Rough figures, taken from calculations and perturbed at random

We ran approximate hybrid DFT (HSE06) on sulfur replacing nitrogen next to carbon replacing nitrogen in gallium nitride and found that its pairing energy (C_N[0] + S_N[+] ⇌ (C_N-S_N)[+], isolated defects minus complex) is 0.02 eV.

When interstitial indium diffusion in hexagonal tungsten diselenide (space group P6_3/mmc) (bulk 2H, q=+1) is calculated with approximate DFT (r2SCAN) (remark: r2SCAN's barrier changed by -0.24 eV from the smaller supercell to the larger, so it may not be converged in the cell's size), the migration barrier in the (0 0 1) plane is 1.41 eV.

When O migration by the vacancy mechanism in SiC (space group F-43m) (3C, on Si's site, paired with a vacancy of Si, charge 0, unpaired electrons: 2) is calculated with approximate DFT (r2SCAN) (remark: The search reached its limit of time before it had tried every likely hop, so a lower path is likelier than usual; In r2SCAN the search met a form with two or more host atoms on other elements' sites, 4.7 eV under the path's top; The r2SCAN search in 128 sites also met a path whose top is at only about 6.1 eV; If the spin changes on the way, to 0 unpaired electrons, the barrier in r2SCAN could be as low as 4.90 eV, or lower if opposite spins part; If the spin changes on the way, to 0 unpaired electrons, the barrier in HSE06 could be as low as 5.23 eV, or lower if opposite spins part; In r2SCAN, in the smaller cell, this record's own spin lies at only 5.03 eV at the highest saddle of the path with 0 unpaired electrons), the energy barrier for three-dimensional migration is 7.17 eV.

When tin replacing gallium next to magnesium replacing zinc in monoclinic IGZO (space group P2/m) (an ordered alloy) is calculated with approximate hybrid DFT (HSE06), the pairing energy (Mg_Zn[0] + Sn_Ga[+] ⇌ (Mg_Zn-Sn_Ga)[+], isolated defects minus complex) is 0.2 eV.

We ran approximate hybrid DFT (HSE06) on indium replacing hafnium next to aluminum replacing hafnium in baddeleyite-type hafnia (remark: the host may rearrange around Al_Hf–In_Hf(+1); a lower state of Al_Hf–In_Hf(+1) may be missing; the host may rearrange around Al_Hf–In_Hf(0)) and found that its (0/+) level relative to the valence band maximum is 0.06 eV.

We ran approximate hybrid DFT (HSE06) on a hydrogen interstitial defect next to carbon replacing oxygen in monoclinic HZO (space group Pc) (an ordered alloy) (remark: the host may rearrange around C_O–H_i(+7); C_O–H_i(+7) may not be converged; the host may rearrange around C_O(+6); C_O(+6) may not be converged) and found that its pairing energy (C_O[6+] + H_i[+] ⇌ (C_O-H_i)[7+], isolated defects minus complex) is -0.58 eV.

We ran approximate hybrid DFT (HSE06) on interstitial manganese diffusion in zinc oxide (q=+2, unpaired electrons: 5) and found that its energy barrier for three-dimensional migration is 0.48 eV.

We ran approximate hybrid DFT (HSE06) on Mg on Al's site next to Si on Al's site in wurtzite AlN (space group P63mc) and found that its pairing energy (neutral defects, isolated defects minus complex) is 5.27 eV.